A fitted model's guesses (not first-principles results)

RbPdScCl6 (C2)
functional: ML-r2SCAN+rVV10
mh*: 14.4 m_e

C8H9BrO2 (Pnma)
functional: ML-r2SCAN+rVV10
mh*: 6.4 m_e

CaBeB2O5 (C2)
functional: ML-r2SCAN meta-GGA
mh*: 3.17 m_e

MgAl2TeSe3 (P4mm)
functional: ML-r2SCAN+rVV10
mh*: 1.06 m_e

Pb15Zr16OsO48 (P1)
functional: ML-r2SCAN meta-GGA
mh*: 11.0 m_e

CuGa3P2S2 (Pm)
functional: ML-HSE06 + spin-orbit coupling
mh*: 0.66 m_e

CdLaVO4 (I4mm)
functional: ML-r2SCAN+U
mh*: 5.4 m_e

ordered SrHfSi0.5Ge0.5O5 (Cm)
functional: ML-r2SCAN+rVV10, without spin-orbit coupling, averaged at 300 K, over all directions
direction-averaged hole mass: 3.6 m_e

K4Mg3Cl10 (C2)
functional: ML-r2SCAN+rVV10
mh*: 4.8 m_e

SrAgTaSe4 (P21/c)
functional: ML-r2SCAN+rVV10
mh*: 1.16 m_e

Rb3AlS3 (P21/c)
functional: ML-r2SCAN+rVV10
mh*: 10.3 m_e

Sr3Th2ZrP6 (C2/m)
functional: ML-r2SCAN+rVV10
mh*: 0.50 m_e